Output of a DFT surrogate for real and hypothetical materials (not calculations).

ML-r2SCAN meta-GGA run on Rb₂PtC₂ in P3̄m1, #164 finished: direction-averaged coefficient of linear thermal expansion (CLTE) at 300 K = 16.8 ppm/K
ML-r2SCAN meta-GGA run on Re₃Cr₂₀B₆ in Fm3̄m, #225 finished: direction-averaged coefficient of linear thermal expansion (CLTE) at 300 K = 7.3 ppm/K
ML-r²SCAN, quasi-harmonic to first order run on TiNb₃B₈ in P2₁/m, #11 finished: r²SCAN orientation-averaged coefficient of linear thermal expansion at 300 K = 5.6 ppm/K
ML-r²SCAN, quasi-harmonic to first order run on CsRaAs in F-43m finished: r²SCAN orientation-averaged coefficient of linear thermal expansion at 300 K = 19.1 ppm/K
ML-r²SCAN, quasi-harmonic to first order run on InSnTaO₆ in P312, #149 finished: r²SCAN orientation-averaged coefficient of linear thermal expansion at 300 K = 4.5 ppm/K
ML-r²SCAN, quasi-harmonic to first order run on Os₄SiAs₂ in Cmcm, #63 finished: r²SCAN orientation-averaged coefficient of linear thermal expansion at 300 K = 6.6 ppm/K
ML-r²SCAN, quasi-harmonic to first order run on Ca2GeO4 in Pnma finished: r²SCAN orientation-averaged coefficient of linear thermal expansion at 300 K = 8.5 ppm/K
ML-r²SCAN, quasi-harmonic to first order run on Ca₄ZnSe₅ in R3m, #160 finished: r²SCAN orientation-averaged coefficient of linear thermal expansion at 300 K = 7.3 ppm/K
ML-r²SCAN, quasi-harmonic to first order run on CsTi3PbBi3 in R-3m finished: r²SCAN orientation-averaged coefficient of linear thermal expansion at 300 K = 16.3 ppm/K
ML-r²SCAN, quasi-harmonic to first order run on Zr₁₂Sc₂CdN₈ in Cmcm, #63 finished: r²SCAN orientation-averaged coefficient of linear thermal expansion at 300 K = 6.9 ppm/K
ML-r²SCAN+rVV10, quasi-harmonic to first order run on MgGa2SiAs4 in I-42m finished: r²SCAN orientation-averaged coefficient of linear thermal expansion at 300 K = 5.4 ppm/K
ML-r²SCAN, quasi-harmonic to first order run on Ca₆Cu₂₄AgPd₂ in P3̄, #147 finished: r²SCAN orientation-averaged coefficient of linear thermal expansion at 300 K = 16.1 ppm/K
ML-r2SCAN meta-GGA run on SrLa₂C₆ in P2₁, #4 finished: direction-averaged coefficient of linear thermal expansion (CLTE) at 300 K = 9.6 ppm/K
ML-r²SCAN+rVV10, quasi-harmonic to first order run on V3Sb2 in C2/m finished: r²SCAN orientation-averaged coefficient of linear thermal expansion at 300 K = 11.6 ppm/K
ML-r²SCAN, quasi-harmonic to first order run on KNaMnSeCl₂F₄ in P1̄, #2 finished: r²SCAN orientation-averaged coefficient of linear thermal expansion at 300 K = 32.1 ppm/K
ML-r²SCAN, quasi-harmonic to first order run on BaCd₂Si₂O₇ in Pnma, #62 finished: r²SCAN orientation-averaged coefficient of linear thermal expansion at 300 K = 9.2 ppm/K
ML-r²SCAN+rVV10 run on BaAgSb in P6₃/mmc, #194 finished: direction-averaged coefficient of linear thermal expansion (CLTE) at 300 K = 14.3 ppm/K
ML-r²SCAN+U run on BaCuO₂ (barium cuprate) in Cmcm, #63 finished: direction-averaged coefficient of linear thermal expansion (CLTE) at 300 K = 12.5 ppm/K
ML-r²SCAN, quasi-harmonic to first order run on TaTiCo₂C₄ in P2₁/m, #11 finished: r²SCAN orientation-averaged coefficient of linear thermal expansion at 300 K = 6.5 ppm/K
ML-r2SCAN meta-GGA run on Tm2Sc3Si3 in Cmmm finished: direction-averaged coefficient of linear thermal expansion (CLTE) at 300 K = 9.7 ppm/K
ML-r²SCAN, quasi-harmonic to first order run on NiCu₂Au in I4, #79 finished: r²SCAN orientation-averaged coefficient of linear thermal expansion at 300 K = 14.8 ppm/K
ML-r2SCAN meta-GGA run on CaMn₂Ge₂ in I4/mmm, #139 finished: direction-averaged coefficient of linear thermal expansion (CLTE) at 300 K = 14.7 ppm/K
ML-r2SCAN meta-GGA run on CaRu4Sb12 in Im-3 finished: direction-averaged coefficient of linear thermal expansion (CLTE) at 300 K = 9.4 ppm/K
ML-r2SCAN meta-GGA run on La5CuGa4 in P4/mmm finished: direction-averaged coefficient of linear thermal expansion (CLTE) at 300 K = 14.1 ppm/K
ML-r²SCAN, quasi-harmonic to first order run on InSnO₂F in P4mm, #99 finished: r²SCAN orientation-averaged coefficient of linear thermal expansion at 300 K = 9.2 ppm/K
ML-r²SCAN, quasi-harmonic to first order run on MgInGaO4 in R3m finished: r²SCAN orientation-averaged coefficient of linear thermal expansion at 300 K = 5.5 ppm/K
ML-r²SCAN+rVV10, quasi-harmonic to first order run on Cs₇Mg₂Sc₇ZnSe₁₇ in R3̄m, #166 finished: r²SCAN orientation-averaged coefficient of linear thermal expansion at 300 K = 16.1 ppm/K
ML-r2SCAN meta-GGA run on SrMg₄Zn₃O₈ in P2₁, #4 finished: direction-averaged coefficient of linear thermal expansion (CLTE) at 300 K = 5.4 ppm/K
ML-r2SCAN meta-GGA run on Te3Mo in Pm-3m finished: direction-averaged coefficient of linear thermal expansion (CLTE) at 300 K = 15.2 ppm/K
ML-r²SCAN, quasi-harmonic to first order run on Sr₂Fe₃Ni₈B₇ in P4/mbm, #127 finished: r²SCAN orientation-averaged coefficient of linear thermal expansion at 300 K = 9.8 ppm/K
ML-r2SCAN meta-GGA run on NiHg₂MoC in F4̄3m, #216 finished: direction-averaged coefficient of linear thermal expansion (CLTE) at 300 K = 13.3 ppm/K
ML-r2SCAN meta-GGA run on Os₃Ge in Pm3̄m, #221 finished: direction-averaged coefficient of linear thermal expansion (CLTE) at 300 K = 8.3 ppm/K